The numbers that follow are not calculations or measurements: all are machine-learned estimates of what the specified method would give. Some random noise has been added.

The interfacial segregation energy (energy at the preferred interface site, taking the semiconductor interior as zero) for Se occupying one Si site at the interface that SiGe(110) forms with Pt2Si (remark: an idealized interface), according to ML-estimated r2SCAN, is -1.2 eV.
The pair dissociation energy (energy needed to split the neutral pair into isolated neutral defects) that ML-estimated HSE06 assigns to the N interstitial and Ga on the Sn sublattice side by side in SnO2 is about 1.27 eV.
The ML-estimated r2SCAN interfacial segregation energy (energy at the preferred interface site, taking the semiconductor interior as zero) for the Ga_Si substitutional defect where Nb3Sn meets Si(001) (remark: an idealized interface) is about -1.0 eV.
For the first-neighbour pair formed by one F atom in place of a host Ge atom and the Na-on-Ge substitution in Ge, ML-estimated HSE06 gives the pair binding energy (energy of the isolated neutral defects minus that of the neutral pair) as about 3.21 eV.
In ML-estimated HSE06, the stepwise interstitial binding energy associated with the N interstitial trapped by a dopant-vacancy complex of composition P4V in Ge (remark: all defects neutral) is 1.94 eV.
